an ML model of the study of a defect (r2SCAN, against HSE06's band edges, with one trapped carrier's self-interaction removed) gives Zr incorporated on the Ta sublattice in Li2 Nb1 O6 Ta1 (space group R3, no. 146) (remark: further charges may be stable) an E_f(defect) at EF = (EV + EC)/2 for the most favorable chemical potentials of 0.49 eV. ML-r2SCAN with HSE06 band edges predicts that Sc incorporated on the Se sublattice in Ba2 Mg1 Se6 W1 (space group Fm-3m, no. 225) (optimal growth conditions for forming the defect) (remark: further charges may be stable) has an energy of defect formation with the Fermi level at the gap centre of 1.55 eV. ML-r2SCAN+rVV10 with HSE06 band edges gives Ge incorporated on the Te sublattice in Cd4 Mg1 Te5 (space group I-4m2, no. 119) (optimal growth conditions for forming the defect) (remark: further charges may be stable) an energy of defect formation with the Fermi level at the gap centre of 1.91 eV. an ML model of the study of a defect (r2SCAN+rVV10, against HSE06's band edges) gives Al incorporated on the Mg sublattice in Mg3 S1 Se2 (space group Cc, no. 9) (remark: further charges may be stable) an E_f(defect) at EF = (EV + EC)/2 for the most favorable chemical potentials of -0.47 eV. an ML model of the study of a defect (r2SCAN, against HSE06's band edges) gives Al incorporated on the Mg sublattice in Mg2 N3 V1 (space group Cmc2_1, no. 36) (remark: further charges may be stable) an E_f(defect) at EF = (EV + EC)/2 for the most favorable chemical potentials of -0.19 eV. ML-r2SCAN with HSE06 band edges gives a P vacancy defect in Bi1 Ca3 P1 (space group Pm-3m, no. 221) (optimal growth conditions for forming the defect) (remark: further charges may be stable) an energy of defect formation with the Fermi level at the gap centre of 0.46 eV. ML-r2SCAN with HSE06 band edges gives a N vacancy defect in N4 Rb1 Re1 Th1 (space group P2_1/m, no. 11) (optimal growth conditions for forming the defect) (remark: further charges may be stable) an energy of defect formation with the Fermi level at the gap centre of 0.70 eV. ML-r2SCAN+rVV10 with HSE06 band edges gives interstitial Mg in MgZnSe2 (space group P-4m2) (in the growth that favours it most) (remark: further charges may be stable) an energy of defect formation with the Fermi level at the gap centre of 1.29 eV. ML-r2SCAN with HSE06 band edges predicts that Ag incorporated on the O sublattice in Fe1 I1 O3 Sr2 (space group P4/nmm, no. 129) (optimal growth conditions for forming the defect) (remark: further charges may be stable) has an energy of defect formation with the Fermi level at the gap centre of 2.41 eV. ML-r2SCAN with HSE06 band edges predicts that an Y vacancy defect in Co2 Sb2 Ta1 Y1 (space group Pmn2_1, no. 31) (optimal growth conditions for forming the defect) (remark: further charges may be stable) has an energy of defect formation with the Fermi level at the gap centre of 2.45 eV. ML-r2SCAN with HSE06 band edges predicts that Br incorporated on the O sublattice in Ca1 O1 Se1 Zn1 (space group Cmc2_1, no. 36) (optimal growth conditions for forming the defect) (remark: further charges may be stable) has an energy of defect formation with the Fermi level at the gap centre of 1.40 eV. ML-r2SCAN with HSE06 band edges gives a Ta antisite on the Co site in Co1 O4 Ta1 (space group I4_1/a, no. 88) (optimal growth conditions for forming the defect) (remark: further charges may be stable) an energy of defect formation with the Fermi level at the gap centre of -0.27 eV. ML-r2SCAN+rVV10 with HSE06 band edges predicts that Al incorporated on the Mg sublattice in Mg2 Te3 Zn1 (space group Cc, no. 9) (optimal growth conditions for forming the defect) (remark: further charges may be stable) has an energy of defect formation with the Fermi level at the gap centre of 0.14 eV. ML-r2SCAN with HSE06 band edges predicts that C on S's site in Li3YBi2S6 (space group C2/m) (in the growth that favours it most) (remark: further charges may be stable) has an energy of defect formation with the Fermi level at the gap centre of 4.14 eV. ML-r2SCAN with HSE06 band edges predicts that Si incorporated on the Ga sublattice in Ga2 Ge1 O5 (space group Cmcm, no. 63) (optimal growth conditions for forming the defect) (remark: further charges may be stable) has an energy of defect formation with the Fermi level at the gap centre of -0.10 eV. an ML model of the study of a defect (r2SCAN+rVV10, against HSE06's band edges) gives an interstitial C atom in silicon diiodide (space group Pnma, no. 62) (remark: further charges may be stable) an E_f(defect) at EF = (EV + EC)/2 for the most favorable chemical potentials of 3.15 eV. ML-r2SCAN+rVV10 with HSE06 band edges predicts that In incorporated on the Sn sublattice in Au2 Se4 Sn1 Sr1 (space group I222, no. 23) (optimal growth conditions for forming the defect) (remark: further charges may be stable) has an energy of defect formation with the Fermi level at the gap centre of -0.22 eV. ML-r2SCAN with HSE06 band edges predicts that an Al self-interstitial in lithium aluminum selenide (space group I-42d, no. 122) (optimal growth conditions for forming the defect) (remark: further charges may be stable) has an energy of defect formation with the Fermi level at the gap centre of 2.54 eV. ML-r2SCAN with HSE06 band edges predicts that Nb incorporated on the Ti sublattice in Ca2 O4 Ti1 (space group Pnma, no. 62) (optimal growth conditions for forming the defect) (remark: further charges may be stable) has an energy of defect formation with the Fermi level at the gap centre of -0.22 eV. ML-r2SCAN with HSE06 band edges predicts that B incorporated on the N sublattice in silicon nitride (space group P6_3/m, no. 176) (optimal growth conditions for forming the defect) (remark: further charges may be stable) has an energy of defect formation with the Fermi level at the gap centre of 4.36 eV. ML-r2SCAN with HSE06 band edges gives a Be vacancy defect in chalcopyrite BeGeAs2 (optimal growth conditions for forming the defect) (remark: further charges may be stable) an energy of defect formation with the Fermi level at the gap centre of 1.48 eV. ML-r2SCAN with HSE06 band edges predicts that Br incorporated on the O sublattice in lanthanum selenite (space group Pnma, no. 62) (optimal growth conditions for forming the defect) (remark: further charges may be stable) has an energy of defect formation with the Fermi level at the gap centre of 1.58 eV. an ML model of the study of a defect (r2SCAN, against HSE06's band edges) gives Ti incorporated on the Nb sublattice in Ge1 Nb2 O6 (space group C2/c, no. 15) (remark: further charges may be stable) an E_f(defect) at EF = (EV + EC)/2 for the most favorable chemical potentials of 0.11 eV. an ML model of the study of a defect (r2SCAN, against HSE06's band edges) predicts that an interstitial H atom in hafnium titanate (space group P2_12_12, no. 18) (remark: further charges may be stable) has an E_f(defect) at EF = (EV + EC)/2 for the most favorable chemical potentials of -0.19 eV. ML-r2SCAN with HSE06 band edges predicts that a Te vacancy defect in thorium oxytelluride (space group P2_13, no. 198) (optimal growth conditions for forming the defect) (remark: further charges may be stable) has an energy of defect formation with the Fermi level at the gap centre of 0.72 eV. ML-r2SCAN with HSE06 band edges predicts that Nb incorporated on the Hf sublattice in Hf1 N2 Sr1 (space group R-3m, no. 166) (optimal growth conditions for forming the defect) (remark: further charges may be stable) has an energy of defect formation with the Fermi level at the gap centre of 0.16 eV. ML-r2SCAN with HSE06 band edges gives As incorporated on the Ge sublattice in sodium orthogermanate (space group P-1, no. 2) (optimal growth conditions for forming the defect) (remark: further charges may be stable) an energy of defect formation with the Fermi level at the gap centre of -0.50 eV. ML-r2SCAN with HSE06 band edges predicts that Fe on Fr's site in FrAl5S8 (space group C2/m) (in the growth that favours it most) (remark: further charges may be stable) has an energy of defect formation with the Fermi level at the gap centre of 1.66 eV. ML-r2SCAN+rVV10 with HSE06 band edges gives a Cd antisite on the Ag site in Ag2 Cd1 Sn1 Te4 (space group I-42m, no. 121) (optimal growth conditions for forming the defect) (remark: further charges may be stable) an energy of defect formation with the Fermi level at the gap centre of 0.19 eV. ML-r2SCAN with HSE06 band edges gives a S self-interstitial in Bi2 In4 S9 (space group P-3c1, no. 165) (optimal growth conditions for forming the defect) (remark: further charges may be stable) an energy of defect formation with the Fermi level at the gap centre of 0.98 eV. ML-r2SCAN with HSE06 band edges predicts that S on As's site in MgAs4 (space group P41212) (in the growth that favours it most) (remark: further charges may be stable) has an energy of defect formation with the Fermi level at the gap centre of 1.67 eV. an ML model of the study of a defect (r2SCAN+rVV10, against HSE06's band edges) predicts that interstitial Li in As2O3 (space group P21) (remark: further charges may be stable) has an E_f(defect) at EF = (EV + EC)/2 for the most favorable chemical potentials of 1.47 eV.